Estimated by a model fitted to DFT

Q: What does surrogate HSE06 give for a defect pair of vanadium at an interstitial site and a vacancy on the N sublattice in beta-silicon nitride [P63/m] (remark: shallow levels aren't counted)?
A: The charge-state transition level (0/-) referenced to the VBM is 3.9 eV.